These calculated values have been blurred a little, so none is exact

crystal & space group & system & theory & remark & result \\
\hline
quartz (silica) & No. 154 & ($\mathrm{B_{Si}}$ + $\mathrm{K_{i}}$) complex & approximate HSE & - & pairing energy (positive = bound) for ($\mathrm{B_{Si}}$–$\mathrm{K_{i}}$)$^{×}$ formed from $\mathrm{B_{Si}}$′ + $\mathrm{K_{i}}^{•}$ 0.99 eV \\
magnesium oxide & - & magnesium-vacancy-assisted migration of magnesium-site nickel, doubly negative, unpaired electrons: 2 & approximate r²SCAN & - & three-dimensional migration energy 2.05 eV \\
HfSiO4 & I41/amd & N on O's site & approximate HSE & - & trap level E$_{t}$ − E$_{v}$ (+/0) 1.43 eV \\
zinc-blende boron arsenide & No. 216 & interstitial vanadium diffusion, net charge 0, unpaired electrons: 1 & approximate HSE & If the spin changes on the way, to 3 unpaired electrons, the barrier in r2SCAN could be as low as 2.75 eV; If the spin changes on the way, to 3 unpaired electrons, the barrier in HSE06 could be as low as 2.60 eV & three-dimensional migration energy 3.65 eV \\
silicon & - & ($\mathrm{C_{Si}}$ + $\mathrm{C_{Si}}$) complex & approximate HSE & - & pairing energy (positive = bound) for neutral defects -1.5 eV \\
Cu & Fm-3m & C migration by the interstitial mechanism, fcc & approximate r²SCAN & - & three-dimensional migration energy 1.62 eV \\
monoclinic hafnium oxide & No. 14 & ($\mathrm{In_{Hf}}$ + $\mathrm{Ti_{Hf}}$) complex & approximate HSE & - & trap level E$_{t}$ − E$_{v}$ (-/2-) 4 eV \\
gallium arsenide & - & ($\mathrm{Cu_{Ga}}$ + $\mathrm{Zn_{Ga}}$) complex & approximate HSE & - & trap level E$_{t}$ − E$_{v}$ (0/-) 0.29 eV \\
sapphire (alumina) & - & ($\mathrm{C_{Al}}$ + $\mathrm{Y_{Al}}$) complex & approximate HSE & - & pairing energy (positive = bound) for neutral defects 0.7 eV \\
monoclinic ordered Hf$_{0.5}$Zr$_{0.5}$O$_{2}$ & No. 7 & ($\mathrm{C_{O}}$ + $\mathrm{Y_{Zr}}$) complex, an ordered alloy & approximate HSE & - & pairing energy (positive = bound) for ($\mathrm{C_{O}}$–$\mathrm{Y_{Zr}}$)$^{••}$ formed from $\mathrm{C_{O}}^{•••}$ + $\mathrm{Y_{Zr}}$′ 0.46 eV \\
β-silicon nitride & No. 176 & $\mathrm{Zn_{i}}$ diffusion, net charge 0 & approximate HSE & - & migration barrier height along [0 0 1] 0.63 eV \\
Si2N2O & Cmc21 & Ag migration by the interstitial mechanism, orthorhombic, charge +1 & approximate r²SCAN & - & migration barrier height along [0 0 1] 0.58 eV \\
cadmium telluride & - & ($\mathrm{Ag_{Cd}}$ + $\mathrm{Na_{Cd}}$) complex & approximate HSE & - & trap level E$_{t}$ − E$_{v}$ (0/2-) 0.27 eV \\
monoclinic ZrO2 & P21/c & La on Zr's site next to N on O's site & approximate HSE & - & trap level E$_{t}$ − E$_{v}$ (3+/+) 2.12 eV \\
ZrSiO4 & I41/amd & P on Si's site next to a vacancy of Zr & approximate HSE & P_Si–v_Zr can rearrange into a lower defect; the host may rearrange around v_Zr(0) & pairing energy (positive = bound) for neutral defects 5.57 eV \\
β-gallium oxide & No. 12 & ($\mathrm{Ti_{Ga}}$ + $\mathrm{Zn_{Ga}}$) complex & approximate HSE & - & trap level E$_{t}$ − E$_{v}$ (+/0) 0.23 eV \\
hexagonal boron nitride & - & ($\mathrm{C_{N}}$ + $\mathrm{Vac_{B}}$) complex & approximate HSE & C_N–v_B(+1) can rearrange into a lower defect; C_N–v_B can rearrange into a lower defect; v_B can rearrange into a lower defect & pairing energy (positive = bound) for ($\mathrm{C_{N}}$–$\mathrm{Vac_{B}}$)$^{•}$ formed from $\mathrm{C_{N}}^{•}$ + $\mathrm{Vac_{B}}^{×}$ 5.29 eV \\
α-quartz germanium dioxide & No. 152 & $\mathrm{As_{i}}$ diffusion, triply positive & approximate HSE & - & migration barrier height along [0 1 0] 0.64 eV \\
wurtzite AlN & P63mc & Sc on Al's site next to Y on Al's site & approximate HSE & - & trap level E$_{t}$ − E$_{v}$ (0/-) 5.44 eV \\
wurtzite GaN & P63mc & S on N's site next to a vacancy of N & approximate HSE & - & pairing energy (positive = bound) for neutral defects 1.22 eV \\
4H-SiC & P63mc & Al on Si's site next to Mg on Si's site & approximate HSE & - & pairing energy (positive = bound) for neutral defects 0.34 eV \\
zinc oxide & - & ($\mathrm{F_{O}}$ + $\mathrm{S_{O}}$) complex & approximate HSE & - & pairing energy (positive = bound) for ($\mathrm{F_{O}}$–$\mathrm{S_{O}}$)$^{•}$ formed from $\mathrm{F_{O}}^{•}$ + $\mathrm{S_{O}}^{×}$ 0.51 eV \\
bixbyite indium oxide & No. 206 & ($\mathrm{C_{O}}$ + $\mathrm{Ti_{In}}$) complex & approximate HSE & the host may rearrange around C_O–Ti_In(+5); C_O–Ti_In(+5) may not be converged & trap level E$_{t}$ − E$_{v}$ (5+/2+) 1.92 eV \\
2H-WS2 & P63/mmc & O on S's site next to O on S's site & approximate HSE & - & pairing energy (positive = bound) for E$_{F}$ at the CBM 0.39 eV \\